MnTe2 in Pa-3, Sb on Te's site, in the growth that favours it most / ML-r2SCAN+rVV10 with HSE06 band edges (remark: further charges may be stable) / defect formation energy E^f for a mid-gap Fermi level 0.65 eV
Pd3Co in Cmmm / ML-r²SCAN / plasma frequency ωp 6.29 eV
NaNbO3/BiAl0.25Sc0.75O3 on LSAT(001) / an ML model of a dielectric-dependent hybrid + spin-orbit coupling (remark: this method failed a lab check) / CBO (second layer relative to the first layer) 0.93 eV
cubic AlP(111)A/TiSi2(010) [Cmcm] stack / ML-r2SCAN+rVV10 (remark: this method failed a lab check) / W_sep 2.53 J m⁻²
Sc6CoK in P4/mmm / ML-r2SCAN+rVV10 / elastic shear modulus 17.4 GPa
K2N2O5 in P-1 / an ML model of an optimally tuned hybrid with spin-orbit coupling / predicted energy gap 7.21 eV
stack with a mixed oxide of ytterbium (75%) and calcium (25%) between amorphous SiO2 and amorphous HfO2 / ML-r²SCAN (remark: a learned potential made the glass; this method failed a lab check; the HfO2 is largely crystalline) / threshold voltage shift -0.439 V
In0.875Ga0.125As/Ge on Si0.25Ge0.75(001) / ML-HSE06 + spin-orbit coupling (remark: this method failed a lab check) / VBO (first layer relative to the second layer) -0.22 eV
rhombohedral KDyS2(0001)/hexagonal MoSe2(0001) interface / ML-r2SCAN+rVV10 with HSE06 band edges (remark: 4f levels left out) / VBO (film relative to the substrate) 0.86 eV
La4Ti3YO12 in Im-3, paired La-on-Ti and Ti-on-La antisites, charge: 0 / ML-r2SCAN+U / swap energy ΔE_swap for two nearby atoms 2.61 eV
Y4Mn2Zr3(001) slab in P-1 / an ML model of the study of adsorption in HSE06+D4 (starting from r2SCAN's structures) / HSE06-D4 adsorption energy of CO -3.58 eV
ScBeKTe2Se in Cmcm / ML-r2SCAN+rVV10 / ΔHf -1.24 eV atom⁻¹
Fm-3m HfN(100) on P42/mnm TiO2(110) / ML-r2SCAN+rVV10 with HSE06 band edges (remark: this method failed a lab check) / ΦBn 0.36 eV
Th2NaRb3O6 in P3m1 / ML-r²SCAN / high-frequency dielectric constant 3.33
glassy Y0.81Si0.14Sr0.05O1.55 / ML-r²SCAN (remark: a learned potential made the glass) / static k value 16.3
Sr(BF4)3 in P63/m / ML-HSE06 / predicted energy gap 0.00 eV